A fitted model's guesses for known or invented materials (not calculations).

amorphous Ti0.7Sc0.3O1.13N0.48 on GaN
functional: ML-r2SCAN with hybrid band edges
remark: a learned potential made the glass; this method failed a lab check
ΔEc (Ti0.7Sc0.3O1.13N0.48 relative to GaN): 0.26 eV

GaAs channel with an amorphous Nb0.9Hf0.1O2.45 dielectric
functional: ML-r2SCAN with hybrid band edges
remark: a learned potential made the glass; this method failed a lab check
ΔEc (Nb0.9Hf0.1O2.45 relative to GaAs): 0.59 eV

amorphous Y0.7La0.3O1.5 on Si
functional: ML-r2SCAN with hybrid band edges
remark: a learned potential made the glass; this method failed a lab check
ΔEc (Y0.7La0.3O1.5 relative to Si): 1.70 eV

Ge channel with an amorphous Hf0.5Zr0.5O1.71N0.19 dielectric
functional: ML-r2SCAN with hybrid band edges
remark: a learned potential made the glass; this method failed a lab check
ΔEc (Hf0.5Zr0.5O1.71N0.19 relative to Ge): 2.04 eV

WSe2 monolayer channel with an amorphous Nb0.5Zr0.5O1.64N0.41 dielectric
functional: ML-r2SCAN with hybrid band edges
remark: a learned potential made the glass; this method failed a lab check
ΔEc (Nb0.5Zr0.5O1.64N0.41 relative to WSe2): -0.19 eV

4H-SiC channel with an amorphous Si0.5Y0.5O1.5N0.17 dielectric
functional: ML-r2SCAN with hybrid band edges
remark: a learned potential made the glass; this method failed a lab check
ΔEc (Si0.5Y0.5O1.5N0.17 relative to 4H-SiC): 1.51 eV

Ge channel with an amorphous ZrxTi1−xO2 (x = 0.8) dielectric
functional: ML-r2SCAN with hybrid band edges
remark: a learned potential made the glass; this method failed a lab check
ΔEc (Zr0.8Ti0.2O2 relative to Ge): 1.80 eV

Ge7Sn channel with an amorphous Y2O3 dielectric
functional: ML-r2SCAN with hybrid band edges
remark: a learned potential made the glass; this method failed a lab check
ΔEc (Y2O3 relative to Ge7Sn): 2.83 eV

amorphous Ta0.9Zr0.1O2.45 on GaN
functional: ML-r2SCAN with hybrid band edges
remark: a learned potential made the glass; this method failed a lab check
ΔEc (Ta0.9Zr0.1O2.45 relative to GaN): 1.26 eV

WSe2 monolayer channel with an amorphous Si0.6Sr0.4O1.6 dielectric
functional: ML-r2SCAN with hybrid band edges
remark: a learned potential made the glass; this method failed a lab check
ΔEc (Si0.6Sr0.4O1.6 relative to WSe2): 2.51 eV

AlGaAs2 channel with an amorphous Sc0.6Y0.4O1.5 dielectric
functional: ML-r2SCAN with hybrid band edges
remark: a learned potential made the glass; this method failed a lab check
ΔEc (Sc0.6Y0.4O1.5 relative to AlGaAs2): 1.30 eV

GaAs channel with an amorphous B0.5Zr0.5O1.07N0.46 dielectric
functional: ML-r2SCAN with hybrid band edges
remark: a learned potential made the glass; this method failed a lab check
ΔEc (B0.5Zr0.5O1.07N0.46 relative to GaAs): 1.61 eV

Si channel with an amorphous Hf0.6La0.4O1.54N0.17 dielectric
functional: ML-r2SCAN with hybrid band edges
remark: a learned potential made the glass; this method failed a lab check
ΔEc (Hf0.6La0.4O1.54N0.17 relative to Si): 1.59 eV

GaN channel with an amorphous La0.5Zn0.5O0.73N0.18 dielectric
functional: ML-r2SCAN with hybrid band edges
remark: a learned potential made the glass; this method failed a lab check
ΔEc (La0.5Zn0.5O0.73N0.18 relative to GaN): 0.39 eV

GaN channel with an amorphous Tb0.7In0.3O1.09N0.27 dielectric
functional: ML-r2SCAN with hybrid band edges
remark: a learned potential made the glass; this method failed a lab check; 4f levels left out
ΔEc (Tb0.7In0.3O1.09N0.27 relative to GaN): -0.01 eV

Ga2AsP channel with an amorphous B0.6Ti0.4O1.7 dielectric
functional: ML-r2SCAN with hybrid band edges
remark: a learned potential made the glass; this method failed a lab check
ΔEc (B0.6Ti0.4O1.7 relative to Ga2AsP): 0.89 eV